Machine-learning estimates, not calculations

When the Na_Hf-B_Hf associate in HfO2 (Pca21, #29) is calculated with ML-HSE06, the binding energy (positive if they attract) (between neutral defects) is 1.69 eV. When the La_Al-La_Al associate in wurtzite AlN is calculated with ML-estimated HSE06, the binding energy (positive if they attract) (between neutral defects) is -0.02 eV. We ran estimated HSE06 on the Co_i-Lu_Al associate in θ-Al2O3 (C2/m, #12) and found that its binding energy (positive if they attract) (Lu_Al(0) + Co_i(-1) → Lu_Al–Co_i(-1)) is 0.68 eV. We ran ML-estimated HSE06 on the In_Hf-As_O associate in ordered Hf0.5Zr0.5O2 (Pc, #7) (ordered alloy structure) and found that its binding energy (positive if they attract) (between neutral defects) is 2.52 eV. When the C_i-C_O associate in anatase TiO2 (I41/amd, #141) is calculated with ML-HSE06, the binding energy (positive if they attract) (C_O(+2) + C_i(+2) → C_O–C_i(+4)) is 1.67 eV. We ran surrogate HSE06 on the K_i-V_Si associate in low quartz (SiO2) and found that its binding energy (positive if they attract) (v_Si(-4) + K_i(+1) → v_Si–K_i(-3)) is 5.21 eV. When the Sn_C-Si_C associate in 4H-SiC (P63mc, #186) is calculated with surrogate HSE06, the binding energy (positive if they attract) (Si_C(0) + Sn_C(0) → Si_C–Sn_C(0)) is -0.16 eV. When S on Si's site next to interstitial F in diamond cubic Si (Fd-3m) is calculated with estimated HSE06, the binding energy (positive if they attract) (Fermi level at the valence band's top) is 0.42 eV.